Approximate values from a learned model for real and hypothetical materials (not first-principles results)

compound & space group & theory & coefficient α of the SOC-induced valence-band spin splitting [eV Å] \\
\hline
CsNaTl2RuO6 & C2/m & ML-r²SCAN+SOC & 0.0000 \\